Estimates for ideal, clean interfaces

Q: What does ML-predicted r2SCAN+rVV10 give for hexagonal Pt2B(0001) covered by orthorhombic Cu3Ge(100)?
A: The work of separation per unit area is 3.32 J m-2.

Task: estimate the ML-predicted r2SCAN+rVV10 result for rhombohedral Sr2NBr(10-14) covered by cubic SiGe(110).
Answer: work of separation per unit area 0.98 J m-2

Task: estimate the ML-predicted r2SCAN+rVV10 result for Ti-terminated Ti2SnC(0001) covered by Ag(111) (remark: this method has passed no lab check, and failed one on pairs that react).
Answer: interface separation energy 3.26 J m-2

Task: estimate the ML-predicted r2SCAN+rVV10 result for skutterudite IrAs3(110) covered by cubic AcH2(110) (remark: this method failed a lab check: work of separation).
Answer: work of separation per unit area 2.34 J m-2